Machine-learning estimates, not calculations

monoclinic HfO2, nearest-neighbour configuration of the Nb-on-Hf substitution and one Cd atom in place of a host Hf atom
functional: ML-estimated HSE06
remark: shallow levels aren't counted
ε(-1/-2) − E_V: 4.27 eV

4H-SiC in P63mc, Bi replacing a Si atom next to Pd substituting for Si
functional: ML-estimated HSE06
pair binding energy for a Fermi level at mid-gap: 0.47 eV